Estimates for ideal, clean interfaces

Q: What does estimated r²SCAN+rVV10 give for orthorhombic silver(III) oxide (110) covered by rhombohedral CuRhO₂(101̄4)?
A: The work of separation is 2.15 J/m².

Task: estimate the estimated r²SCAN+rVV10 result for hexagonal gallium(II) sulfide (0001) covered by hexagonal thulium(0001) (remark: this method failed a lab check: work of separation).
Answer: work of separation 1.8 J/m²